Q: What does ML-DFT-r2SCAN give for the (001) facet of Co1 Ge2 Sr1 (space group Cmcm, no. 63)?
A: The surface energy is 0.9 J/m2.

Q: What does ML-DFT-r2SCAN give for Ba1 Cu2 P2 S6 (space group C222₁, no. 20)?
A: The static dielectric constant κ is 10.

Task: estimate the ML-DFT-r2SCAN result for Eu1 Mo1 S6 Ta2 (space group Pmc2₁, no. 26).
Answer: formation enthalpy -1.4 eV/atom

Q: What does ML-r²SCAN+rVV10 give for P63/m Si3N4(11-20) on Pbam PbZrO3(001) (remark: this method failed a lab check)?
A: The work of separation (WoS) is 2.6 J/m2.